Crystal	Space group	Theory	Predicted band gap [eV]
scandium sesquisulfide (Sc2S3)	P2_1/m, monoclinic	ML-r2SCAN+rVV10	1.5
HfBa(AlO3)2	R-3, rhombohedral	ML-r2SCAN meta-GGA	5.2
SrCaNb2N4	P1	ML-r2SCAN meta-GGA	0.0
SiO(SeO3)	C2/m, monoclinic	ML-r2SCAN+rVV10	4.4
Ti2BrCl3	Pmn2_1, orthorhombic	ML-r2SCAN+U+rVV10	2.2
Cs5Na2Li3O5	I-4c2, tetragonal	ML-r2SCAN meta-GGA	2.4
K4RhO4	C2/m, monoclinic	ML-r2SCAN meta-GGA	1.2
BaMg3Zr2F16	C2, monoclinic	ML-r2SCAN meta-GGA	7.1
AlFeSnGeO7	P-1, triclinic	ML-r2SCAN+U	2.6
In2SbTe5	I4/mmm	ML-r2SCAN+rVV10	0.0
Ca2AcAsI2Br2	R-3m	ML-r2SCAN+rVV10	1.9
Si2B2O7	P2_1/c, monoclinic	ML-r2SCAN meta-GGA	7.1
Zn2Mg3NbO8	R-3m, rhombohedral	ML-r2SCAN meta-GGA	0.0
YIn4As5	Pmn2_1, orthorhombic	ML-r2SCAN meta-GGA	0.3
Ca3Ce2ThP6	C2/m, monoclinic	ML-r2SCAN+rVV10	0.8
alpha-zinc orthovanadate	-	ML-r2SCAN+U	3.2
C6H9BrN2O6Se	P2_1, monoclinic	ML-r2SCAN+rVV10	3.6
Cs2H2Po	C2/c	ML-r2SCAN+rVV10	2.9
LaLuS3	Cmcm, orthorhombic	ML-r2SCAN+D4	1.1
Ca12Ag6Ga	Im-3	ML-r2SCAN meta-GGA	0.0
Sn2As2O7	C2/c, monoclinic	ML-r2SCAN meta-GGA	3.0
Fr2CaAt4	I4/mmm, tetragonal	ML-rev-vdW-DF2	2.6
CoSnSi2	P21	ML-r2SCAN meta-GGA	0.0
Cd3Hg2TeS4	P-1, triclinic	ML-r2SCAN+rVV10	0.4